RbBaAgSnS₄ (I4̄)
functional: ML-r2SCAN
formation energy from the elements: -1.19 eV per atom